ML estimates for known or invented materials (not simulated directly):

Within ML-r2SCAN+rVV10, glassy Ge₇Se₆₇W₂₆ (remark: a learned potential made the glass) is found to have a Young modulus of 31.7 GPa.
glassy Ti₀.₈₈Sn₀.₁₂O₂ was studied in ML-r2SCAN+rVV10 (remark: a learned potential made the glass), where its Young modulus equals 124 GPa.